# Predictions of a model fitted to DFT for materials that may not exist

[ML-r²SCAN] orthorhombic NiYSi₂ in Cmcm: ρ(300 K) = 17.8 uOhm cm
[ML-r²SCAN] rhombohedral PdAg₈Zn₈Mg₇ in R3m: ρ(300 K) = 8.3 uOhm cm
[ML-r²SCAN] tetragonal BiPb₂ in I4/mmm: ρ(300 K) = 41.1 uOhm cm
[ML-r²SCAN] tetragonal Zn₂ScMgHfC in P4/nmm: ρ(300 K) = 31.4 uOhm cm
[ML-r²SCAN] orthorhombic Fe₉Mn₃B₇ in Pmm2: ρ(300 K) = 44.7 uOhm cm
[ML-GGA-PBEsol] tetragonal Pt₅Na₃ in P4/mmm: ρ(300 K) = 12.8 uOhm cm
[ML-r²SCAN] monoclinic Pb₅Ag₅In₂ in C2/m: ρ(300 K) = 31.9 uOhm cm
[ML-r²SCAN] FeNi6Pt in Pnma: ρ(300 K) = 4.06 uOhm cm
[ML-GGA-PBEsol] monoclinic Ag₂₈V₁₄Hf₃O₁₁ in C2/c: ρ(300 K) = 59 uOhm cm
[ML-GGA-PBEsol] hexagonal Sn₃₅La₇Te₂₉ in P6₃/mmc: ρ(300 K) = 143 uOhm cm
[ML-PBEsol + SOC] tetragonal GaPt₂Y₂ in P4/mbm: ρ(300 K) = 45.1 uOhm cm
[ML-r²SCAN] hexagonal V₂Al₂MgYB₁₂ in P6mm: ρ(300 K) = 16.9 uOhm cm